At the ML-r2SCAN+rVV10 with HSE06 band edges level, Fm-3m ZrN(100) on P21/c Ba2TiO4(001) (remark: this method failed a lab check) shows a Schottky barrier Φ_n of 1.29 eV.